{"formula": "Mn21Ge18Bi2Se21", "sg": "No. 166", "xc": "ML-DFT (r2SCAN)", "C11 [GPa]": 104}